Rough figures, taken from calculations and perturbed at random.

In the case of the point defect Cu$_{\mathrm{i}}$ in alpha-Al$_2$O$_3$ (R$\bar{3}$c) (remark: the host may rearrange around Cu_i(-1)), the metastable transition level above valence band (0/-1) from approximate DFT-HSE06 is 7.39 eV.
The segregation energy per defect that approximate r2SCAN (VASP, cutoff ev: 450, mesh ang: 32) assigns to the P-doped Co Σ27(115) grain boundary (compact substitutional site) is about -0.21 eV.
Turning to a Bi$_2$GeTe$_4$(0001)/Cu$_3$PSe$_4$(010) junction, the approximate r2SCAN+rVV10 with HSE06 band edges valence offset (film less substrate) amounts to -0.46 eV.
We report the approximate r2SCAN (Ansatz, relaxing) segregation energy per defect for a Σ13(510) grain boundary in Cu with C in hole 1 and C for its roomy atom as about -1.16 eV.
Approximate DFT-r2SCAN puts the transition level above valence band (+1/0) for Ga on Al's site next to Hf on Al's site in wurtzite AlN (P63mc) at about 4.0 eV.
System: a vanadium atom occupying a silicon lattice site in 4H-SiC (P6$_3$mc); functional: approximate DFT-HSE06; transition level above valence band (+1/0): 0.77 eV.
The value we adopt for the approximate r2SCAN+rVV10 with HSE06 band edges electron barrier from the lower sheet into the upper of BN on MoTe2 is 2.90 eV.
The binding energy (positive if they attract) (Ge_Zr(-2) + Hf_Zr(0) → Ge_Zr–Hf_Zr(-2)) for the (Hf$_{\mathrm{Zr}}$ + Ge$_{\mathrm{Zr}}$) complex in m-ZrO$_2$, according to approximate PBE0, is 0.0 eV.
The short answer is that the approximate HSE06 + spin-orbit coupling hole barrier from the first layer into the second for AlAs/GaAs0.875P0.125 on GaAs(110) is about -0.57 eV.
Based on approximate DFT-r2SCAN, the segregation energy (from the interior of GaP) for Li as an interstitial at the interface of GaP on Si(001) (0.84×10¹⁴ per cm²) is estimated at -0.40 eV.
According to approximate DFT-HSE06, the binding energy (positive if they attract) (between neutral defects) for the (V$_{\mathrm{O}}$ + Si$_{\mathrm{Hf}}$) complex in baddeleyite-type HfO$_2$ equals 0.94 eV.
